# Approximate values from a learned model (not calculations)

[ML-r2SCAN+rVV10] tetragonal SbMgTe(101) slab in No. 129: work function = 4.88 eV
[ML-DFT-r2SCAN] SmMgSb in I4/mmm, (103) surface: work function = 3.57 eV
[ML-DFT-r2SCAN] monoclinic InSn₂Ge₃(201̄) slab in No. 11: work function = 4.49 eV
[ML-DFT-r2SCAN] rhombohedral P₃Rh₄Ga(011̄8) slab in No. 166: work function = 4.88 eV
[ML-DFT-r2SCAN] Hf3Mg5O7 in P-3m1, (10-12) surface: work function = 2.83 eV
[ML-r2SCAN+rVV10] Sb8S3 in Immm, (011) surface: work function = 4.49 eV
[ML-DFT-r2SCAN] rhombohedral Nb₃Si₅Ni₂Sn₂Os₃(101̄4) slab in No. 166: work function = 4.50 eV
[ML-DFT-r2SCAN] orthorhombic Nb₃Ge(010) slab in No. 65: work function = 4.35 eV